At the ML-r2SCAN meta-GGA level, a crystalline Cu3CaN4 gate on amorphous ZrO2 (remark: a learned potential made the glass; this method failed a lab check) shows an effective workfunction Φ_eff of 3.93 eV.
According to ML-r2SCAN meta-GGA, a crystalline Nb3W gate on amorphous HfO2, with 2 interfacial O atoms per nm² (remark: a learned potential made the glass; this method failed a lab check) has an effective workfunction Φ_eff of 3.86 eV.
According to ML-r2SCAN meta-GGA, an AlCr gate on amorphous HfSiO4 (remark: a learned potential made the glass; this method failed a lab check) has an effective workfunction Φ_eff of 3.89 eV.
At the ML-r2SCAN meta-GGA level, a largely disordered Y3Mg gate on amorphous HfO2, with 2 interfacial O atoms per nm² (remark: a learned potential made the glass; this method failed a lab check) shows an effective workfunction Φ_eff of 3.35 eV.
At the ML-r2SCAN meta-GGA level, La on amorphous Al2O3 (remark: a learned potential made the glass; this method failed a lab check) shows an effective workfunction Φ_eff of 3.46 eV.
At the ML-r2SCAN meta-GGA level, BeZr on amorphous Al2O3 with 4.5 O/nm² between them (remark: a learned potential made the glass; this method failed a lab check) shows an effective workfunction Φ_eff of 3.59 eV.
According to ML-r2SCAN meta-GGA, a Ni3Mo gate on amorphous HfO2 (remark: a learned potential made the glass; this method failed a lab check) has an effective workfunction Φ_eff of 4.26 eV.
According to ML-r2SCAN meta-GGA, a crystalline WTa gate on amorphous ZrO2, with 4.5 interfacial O atoms per nm² (remark: a learned potential made the glass; this method failed a lab check) has an effective workfunction Φ_eff of 3.96 eV.